{"formula": "amorphous Si56Al22B22 oxide", "xc": "ML-r2SCAN+rVV10", "remark": "a learned potential made the glass", "E [GPa]": 61}
{"formula": "amorphous Ag0.41Ga0.32Se0.27", "xc": "ML-r2SCAN+rVV10", "remark": "a learned potential made the glass", "E [GPa]": 49.0}
{"formula": "amorphous Si0.15N0.33O0.12H0.4 (2.040 g/cc)", "xc": "ML-r2SCAN+rVV10", "remark": "a learned potential made the glass", "E [GPa]": 72}
{"formula": "amorphous BSiOxNy (B:Si = 75:25, O:N = 87:13)", "xc": "ML-r2SCAN+rVV10", "remark": "a learned potential made the glass", "E [GPa]": 43.8}
{"formula": "amorphous SiMgOxNy (Si:Mg = 92:8, O:N = 75:25)", "xc": "ML-r2SCAN+rVV10", "remark": "a learned potential made the glass", "E [GPa]": 109}
{"formula": "amorphous Mg0.31P0.07Te0.55S0.07", "xc": "ML-r2SCAN+rVV10", "remark": "a learned potential made the glass", "E [GPa]": 29.0}
{"formula": "amorphous Ti0.86Ta0.09Ge0.05O2.045", "xc": "ML-r2SCAN+rVV10", "remark": "a learned potential made the glass", "E [GPa]": 117}
{"formula": "amorphous SiBBaLaOxNy (Si:B:Ba:La = 82:10:5:3, O:N = 20:80)", "xc": "ML-r2SCAN+rVV10", "remark": "a learned potential made the glass", "E [GPa]": 179}
{"formula": "amorphous Fe39B22Al29C10", "xc": "ML-r2SCAN meta-GGA", "remark": "a learned potential made the glass; the modulus is about 15% above a fully relaxed glass's", "E [GPa]": 174}
{"formula": "amorphous Fe68H10W12P10 at 2.153 g/cm³", "xc": "ML-r2SCAN+rVV10", "remark": "a learned potential made the glass", "E [GPa]": 165}
{"formula": "amorphous Te0.8Ge0.2", "xc": "ML-r2SCAN+rVV10", "remark": "a learned potential made the glass", "E [GPa]": 19.2}
{"formula": "amorphous Sn0.39La0.31Ga0.19Zr0.11O1.75", "xc": "ML-r2SCAN+rVV10", "remark": "a learned potential made the glass", "E [GPa]": 105}
{"formula": "amorphous Fe66Si10Co24", "xc": "ML-r2SCAN meta-GGA", "remark": "a learned potential made the glass; the modulus is about 15% above a fully relaxed glass's", "E [GPa]": 159}
{"formula": "amorphous Hf0.42Te0.58", "xc": "ML-r2SCAN+rVV10", "remark": "a learned potential made the glass", "E [GPa]": 47.2}
{"formula": "amorphous Ge43Se37S10P10", "xc": "ML-r2SCAN+rVV10", "remark": "a learned potential made the glass", "E [GPa]": 30.6}
{"formula": "amorphous Si0.59Al0.32B0.05Bi0.04O1.795", "xc": "ML-r2SCAN+rVV10", "remark": "a learned potential made the glass", "E [GPa]": 72}
{"formula": "amorphous Si50Ni34Mg16 oxynitride with 35% N", "xc": "ML-r2SCAN+rVV10", "remark": "a learned potential made the glass", "E [GPa]": 124}
{"formula": "amorphous Si0.4La0.39Al0.21O1.7", "xc": "ML-r2SCAN+rVV10", "remark": "a learned potential made the glass", "E [GPa]": 81}
{"formula": "amorphous B55N15Si15H15 at 2.615 g/cm³", "xc": "ML-r2SCAN+rVV10", "remark": "a learned potential made the glass", "E [GPa]": 280}
{"formula": "amorphous Si45Y25Ti18W12 oxide", "xc": "ML-r2SCAN+rVV10", "remark": "a learned potential made the glass", "E [GPa]": 76}
{"formula": "amorphous Fe53Y47 oxide", "xc": "ML-r2SCAN+rVV10", "remark": "a learned potential made the glass", "E [GPa]": 106}
{"formula": "amorphous Si0.69Ta0.23Zr0.08O2.115", "xc": "ML-r2SCAN+rVV10", "remark": "a learned potential made the glass", "E [GPa]": 67}
{"formula": "amorphous C–H (52 at.% C and 48 at.% H, 2.074 g/cc)", "xc": "ML-r2SCAN+rVV10", "remark": "a learned potential made the glass", "E [GPa]": 205}
{"formula": "amorphous Cu0.52Ni0.13Si0.15B0.2", "xc": "ML-r2SCAN meta-GGA", "remark": "a learned potential made the glass; the modulus is about 15% above a fully relaxed glass's", "E [GPa]": 122}
{"formula": "amorphous Si0.74Sr0.19Al0.07O1.775", "xc": "ML-r2SCAN+rVV10", "remark": "a learned potential made the glass", "E [GPa]": 64}
{"formula": "amorphous Sr0.7La0.3O1.15", "xc": "ML-r2SCAN+rVV10", "remark": "a learned potential made the glass", "E [GPa]": 55}
{"formula": "amorphous Fe67Ni16B11Al6", "xc": "ML-r2SCAN meta-GGA", "remark": "a learned potential made the glass; the modulus is about 15% above a fully relaxed glass's", "E [GPa]": 148}
{"formula": "amorphous Cu0.44Co0.32W0.08Ge0.16", "xc": "ML-r2SCAN meta-GGA", "remark": "a learned potential made the glass; the modulus is about 15% above a fully relaxed glass's", "E [GPa]": 113}
{"formula": "amorphous Ir62Pb20Hf18 oxide", "xc": "ML-r2SCAN+rVV10", "remark": "a learned potential made the glass", "E [GPa]": 69}
{"formula": "amorphous Al58Hf42 oxynitride with 6% N", "xc": "ML-r2SCAN+rVV10", "remark": "a learned potential made the glass", "E [GPa]": 158}
{"formula": "amorphous Sb8Si7Se85", "xc": "ML-r2SCAN+rVV10", "remark": "a learned potential made the glass", "E [GPa]": 12.9}
{"formula": "amorphous Si61Cr26Mg13 oxide", "xc": "ML-r2SCAN+rVV10", "remark": "a learned potential made the glass", "E [GPa]": 63}